{"formula": "VIr₃", "sg": "P6₃/mmc, No. 194", "case": "(202̄1) surface", "xc": "ML-DFT-r2SCAN", "surface energy γ [J/m^2]": 3.15}
{"formula": "SrCaCrCoO₆", "sg": "Pc, No. 7", "case": "(010) surface", "xc": "ML-DFT-r2SCAN", "surface energy γ [J/m^2]": 0.96}
{"formula": "ThScAu₄", "sg": "F4̄3m, No. 216", "case": "(110) surface", "xc": "ML-DFT-r2SCAN", "surface energy γ [J/m^2]": 1.09}
{"formula": "Ag₃GeTe₃", "sg": "R3̄, No. 148", "case": "(21̄1̄6) surface", "xc": "ML-r²SCAN+rVV10", "surface energy γ [J/m^2]": 0.37}